amorphous Si45Sc29Mg26 oxide | ML-DFT-r2SCAN (remark: a learned potential made the glass) | E_form -3.1 eV atom⁻¹